Neural-network predictions for real and hypothetical materials (not simulated directly).

Task: estimate the ML-r2SCAN+rVV10 result for an Ir(100)/Al(110) junction (remark: this method failed a lab check).
Answer: work of separation W_sep 6.02 J/m^2

Task: estimate the ML-r2SCAN+rVV10 result for a cubic TaN(100)/NbSi2(10-10) junction (remark: this method failed a lab check).
Answer: work of separation W_sep 2.81 J/m^2

Q: What does ML-r2SCAN+rVV10 give for Ia-3 La2O3(110) on Pm-3m Sr3SnO(100), fit 2 (remark: this method failed a lab check)?
A: The work of separation W_sep is 1.13 J/m^2.

Q: What does ML-r2SCAN+rVV10 give for Imma Zn2SnO4(011) [spinel (111)] on P4/mmm MnAl(001), fit 2 (remark: this method failed a lab check)?
A: The work of separation W_sep is 2.70 J/m^2.

Task: estimate the ML-r2SCAN+rVV10 result for a CdTe(111)B/Ca3PN(110) junction (remark: this method failed a lab check).
Answer: work of separation W_sep 1.34 J/m^2

Q: What does ML-r2SCAN+rVV10 give for a ZrMo2(100)/PtS2(0001) junction (remark: this method failed a lab check)?
A: The work of separation W_sep is 3.12 J/m^2.

Task: estimate the ML-r2SCAN+rVV10 result for a ZrRh3(100)/Dy2O3(110) junction (remark: this method failed a lab check).
Answer: work of separation W_sep 1.91 J/m^2

Q: What does ML-r2SCAN+rVV10 give for I-42d AgGaS2(101) on I-4 ZnGa2S4(100) (remark: this method failed a lab check)?
A: The work of separation W_sep is 0.63 J/m^2.

Q: What does ML-r2SCAN+rVV10 give for Pm-3n Mo3Ge(100) on Pm-3m BaZrO3(100) (remark: this method failed a lab check)?
A: The work of separation W_sep is 2.00 J/m^2.

Task: estimate the ML-r2SCAN+rVV10 result for Fm-3m Co2FeGa(110) on P213 CoSi(100) (remark: this method failed a lab check).
Answer: work of separation W_sep 3.84 J/m^2

Q: What does ML-r2SCAN+rVV10 give for a ThN(100)/Ba4Sb2O(001) junction (remark: this method failed a lab check)?
A: The work of separation W_sep is 0.74 J/m^2.

Task: estimate the ML-r2SCAN+rVV10 result for P213 RuGe(110) on P-3m1 Ag2BaS2(10-11), fit 2 (remark: this method failed a lab check).
Answer: work of separation W_sep 1.17 J/m^2

Task: estimate the ML-r2SCAN+rVV10 result for R-3m Bi4Se3(0001) on P21/c Ba2Bi2O5(10-1) (remark: this method failed a lab check).
Answer: work of separation W_sep 0.33 J/m^2

Task: estimate the ML-r2SCAN+rVV10 result for a SrCO3(101)/SiC2N4(100) junction (remark: this method failed a lab check).
Answer: work of separation W_sep 0.96 J/m^2

Task: estimate the ML-r2SCAN+rVV10 result for an In(110)/orthorhombic BiVO4(010) junction (remark: this method failed a lab check).
Answer: work of separation W_sep 0.50 J/m^2

Task: estimate the ML-r2SCAN+rVV10 result for a Ti5Se4(110)/AgLaOS(001) junction, fit 4 (remark: this method failed a lab check).
Answer: work of separation W_sep 1.15 J/m^2

Q: What does ML-r2SCAN+rVV10 give for a TmMg(100)/NiS(10-11) junction (remark: this method failed a lab check)?
A: The work of separation W_sep is 4.22 J/m^2.

Q: What does ML-r2SCAN+rVV10 give for P63mc GaN(10-10) on F-43m CuCl(100), fit 2 (remark: this method failed a lab check)?
A: The work of separation W_sep is 1.18 J/m^2.

Q: What does ML-r2SCAN+rVV10 give for a BiOBr(001)/CdF2(110) junction (remark: this method failed a lab check)?
A: The work of separation W_sep is 0.37 J/m^2.

Task: estimate the ML-r2SCAN+rVV10 result for a Ca2GeO4(100)/IrO2(110) junction (remark: this method failed a lab check).
Answer: work of separation W_sep 1.35 J/m^2

Q: What does ML-r2SCAN+rVV10 give for I4/mcm Ta2Si(211) on Pm-3m Ca3SnO(100) (remark: this method failed a lab check)?
A: The work of separation W_sep is 1.75 J/m^2.

Q: What does ML-r2SCAN+rVV10 give for P6/mmm ScB2(11-20) on Fm-3m SrF2(111) (remark: this method failed a lab check)?
A: The work of separation W_sep is 0.95 J/m^2.

Task: estimate the ML-r2SCAN+rVV10 result for a MnIr(110)/monoclinic Ga2O3(100) junction (remark: this method failed a lab check).
Answer: work of separation W_sep 1.46 J/m^2

Task: estimate the ML-r2SCAN+rVV10 result for a Sc2C(01-11)/Ni2Si(101) junction (remark: this method failed a lab check).
Answer: work of separation W_sep 3.35 J/m^2